Machine-learning estimates, not calculations

{"compound": "monoclinic ZrO2", "system": "nearest-neighbor pair of Sn at a Zr site and Nb on the Zr site", "method": "ML-HSE06", "binding energy in the neutral charge state [eV]": 0.04}
{"compound": "wurtzite AlN", "system": "first-neighbour pair formed by Sn at a site normally held by Al and one W atom in place of a host Al atom", "method": "surrogate HSE06", "binding energy evaluated at the conduction band's bottom [eV]": 0.4}
{"compound": "zincblende Si0.5Ge0.5", "system": "pair made of a vanadium interstitial and a silicon monovacancy, ordered alloy structure", "method": "ML-estimated hybrid DFT (HSE06)", "association energy (neutral pair from neutral constituents, energy released on pairing) [eV]": 2.69}
{"compound": "In2O3", "system": "Ru interstitial carrying total charge 0, bixbyite", "method": "surrogate r2SCAN", "migration barrier [eV]": 1.59}
{"compound": "β-Ga2O3", "system": "one Zr atom in place of a host Ga atom as a nearest neighbour of the Te_O substitutional defect", "method": "ML-HSE06", "remark": "shallow levels aren't counted", "ε(+5/+3) − E_V [eV]": 0.64}
{"compound": "hafnon, HfSiO4", "system": "Al_Si-Ge_Si pair", "method": "ML-estimated HSE06", "Fermi-level-dependent binding energy at mid-gap [eV]": -0.01}
{"compound": "silicon", "system": "nearest-neighbor pair of a Na_i interstitial and a Te atom occupying a Si site", "method": "ML-estimated HSE06", "remark": "shallow levels aren't counted", "ε(+3/+2) referenced to the valence band edge [eV]": 0.23}
{"compound": "monoclinic HfO2", "system": "interstitial Cu immediately neighbouring Ti substituting for Hf", "method": "surrogate HSE06", "defect-pair binding energy for Ti_Hf(0) + Cu_i(+2) → Ti_Hf–Cu_i(+2) [eV]": 0.39}
{"compound": "4H-SiC", "system": "S substituting for C beside As in place of one Si atom", "method": "ML-predicted HSE06", "energy lowering upon pairing, As_Si(+1) + S_C(+1) → As_Si–S_C(+2) [eV]": -0.21}
{"compound": "MgO", "space_group": "Fm-3m", "system": "Ni_Mg-Se_O pair", "method": "estimated HSE06", "remark": "shallow levels aren't counted", "charge transition level (+1/0) below the conduction band minimum [eV]": 4.91}
{"compound": "In0.5Ga0.5As, with In and Ga in alternate (001) planes (the real alloy is mostly random)", "system": "complex of F at a site normally held by As and a single W atom replacing In at nearest-neighbour separation", "method": "estimated HSE06", "association energy for F_As(+2) + W_In(+1) → F_As–W_In(+3) [eV]": 0.21}
{"compound": "alpha-Al2O3", "system": "Na_Al substitutional defect and Si occupying one O site side by side", "method": "ML-estimated HSE06", "binding energy, neutral complex from neutral partners [eV]": 6.53}
{"compound": "α-quartz SiO2", "system": "complex of a P atom occupying an O site and a F interstitial", "method": "estimated HSE06", "remark": "shallow levels aren't counted", "(-1/-2) level measured from the valence band maximum [eV]": 5.35}
{"compound": "zinc-blende GaAs", "system": "extra, interstitial copper atom beside carbon on the gallium site", "method": "ML-HSE06", "remark": "shallow levels aren't counted", "+2/0 level, VBM-referenced [eV]": 0.65}
{"compound": "zinc-blende BAs", "system": "Al at a site normally held by B with Ti on the B sublattice as its nearest neighbour", "method": "surrogate HSE06", "remark": "shallow levels aren't counted", "E(+1/0) − E_VBM [eV]": 1.06}
{"compound": "SnO", "system": "-1 state of Sb atom at an interstitial site, tetragonal", "method": "ML-predicted r2SCAN", "long-range migration barrier [eV]": 0.75}
{"compound": "fluorite CaF2", "system": "substitutional Mo on the Ca site next to substitutional Sn on the Ca site", "method": "surrogate HSE06", "fixed-charge binding energy for Mo_Ca(-1) + Sn_Ca(-1) → Mo_Ca–Sn_Ca(-2) [eV]": 1.16}
{"compound": "BN", "space_group": "F-43m", "system": "1NN complex of interstitial C with one Co atom in an interstitial position", "method": "estimated HSE06", "charge-conserving binding energy for C_i(-2) + Co_i(+1) → C_i–Co_i(-1) [eV]": 3.73}
{"compound": "zincite (ZnO)", "system": "Ag on Zn's site next to a vacancy of O", "method": "ML-HSE06", "remark": "shallow levels aren't counted", "transition level above valence band (+2/+1) [eV]": 0.17}
{"compound": "wurtzite GaN", "system": "Ca occupying one Ga site adjacent to the Na_Ga substitutional defect", "method": "ML-predicted HSE06", "binding energy (positive if they attract) (Ca_Ga(-1) + Na_Ga(-2) → Ca_Ga–Na_Ga(-3)) [eV]": -0.97}
{"compound": "quartz-type GeO2", "system": "V_O-Co_i pair", "method": "ML-estimated HSE06", "binding energy with the Fermi level at mid-gap [eV]": 0.43}
{"compound": "orthorhombic Si2N2O", "system": "single O vacancy immediately neighbouring Mn at a site normally held by Si", "method": "surrogate HSE06", "remark": "shallow levels aren't counted", "+2/+1 thermodynamic level (from VBM) [eV]": 0.5}
{"compound": "α-Ge", "system": "single N atom replacing Ge paired with the F interstitial at nearest-neighbour distance", "method": "ML-predicted HSE06", "binding energy (positive if they attract) (between neutral defects) [eV]": 1.43}
{"compound": "beta-Si3N4", "system": "interstitial potassium beside bromine substituting for nitrogen", "method": "surrogate HSE06", "pair binding energy at total charge +1 [eV]": 0.47}
{"compound": "wurtzite BeO", "space_group": "P63mc", "system": "Lu_Be substitutional defect adjacent to the Cu interstitial", "method": "ML-HSE06", "remark": "shallow levels aren't counted", "transition level above valence band (+2/0) [eV]": 6.15}
{"compound": "zircon, ZrSiO4", "system": "Mo-on-Zr substitution with the Ni interstitial as its nearest neighbour", "method": "surrogate HSE06", "equilibrium binding energy at mid-gap [eV]": 0.38}
{"compound": "zinc-blende InP", "system": "nearest-neighbour pair of the Ga_P substitutional defect and the C_i defect", "method": "estimated HSE06", "association energy for Ga_P(-1) + C_i(0) → Ga_P–C_i(-1) [eV]": 1.13}
{"compound": "CdTe", "space_group": "F-43m", "system": "-2 state of Cd-site Hf with an adjacent Cd vacancy, zinc-blende", "method": "estimated HSE06", "activation energy for migration [eV]": 1.48}
{"compound": "Hf0.5Zr0.5O2 in hafnia's polar orthorhombic form, with Hf and Zr in alternate (001) planes", "system": "Fe_Hf-N_i complex", "method": "ML-HSE06", "binding energy of the +3 complex [eV]": 1.22}